Rough figures, taken from calculations and perturbed at random.

For the F–Y complex (FO–YHf) in ordered Hf₀.₅Zr₀.₅O₂ (Pc, monoclinic, ordered alloy), approximate hybrid DFT (HSE06) gives the binding energy (neutral defects, energy cost of separating the pair) as 5.12 eV.
In this work, the (5+/3+) CTL above the VBM for the C–In complex (CN–InGa) in wurtzite GaN (P6₃mc, hexagonal) (remark: C_N–In_Ga(+5) may not be converged) at the approximate hybrid DFT (HSE06) level is about 0.58 eV.
Our approximate r2SCAN+rVV10 with HSE06 band edges estimate of the valence band offset of HfSeS with respect to GaGeTe for the GaGeTe/HfSeS vdW heterojunction (remark: this method failed a lab check: barrier for holes) is about -1.04 eV.
In approximate DFT (r2SCAN), the segregation energy at the most favorable site associated with the Sb impurity in Ru at T = 500 K is -1.23 eV.
We consider a VRh₃/N-terminated diamond(110) Schottky contact (remark: this method failed its lab check), for which the approximate r2SCAN with HSE06 band edges p-type Schottky barrier height is about 3.07 eV.
The (-/2-) CTL above the VBM for the Al–Al complex (AlSn–AlSn) in tetragonal rutile SnO₂, according to approximate hybrid DFT (HSE06), is 1.88 eV.
If you need the ΔG_seg at grain boundaries for the Te impurity in Ir at T = 450 K, approximate DFT (r2SCAN) gives about -1.35 eV.
Turning to P_Si at the a-Ti₀.₅₀(Si,Ge)0.50/Si₀.₅Ge₀.₅ contact (sample 1, plane 1, site 3, neighbors: 1 Ti, 1 Ge, 2 Si), the approximate HSE06 with spin–orbit coupling n-SBH change amounts to about -0.2 eV.
The approximate DFT (r2SCAN) functional places the Em (3D) for Sᵢ migration in GaSb (F4̄3m, cubic, zinc-blende, net charge 0) (remark: The final single points moved r2SCAN's barrier by -0.23 eV, so it depends on the k-points, or on which electronic state a run finds) at about 1.11 eV.
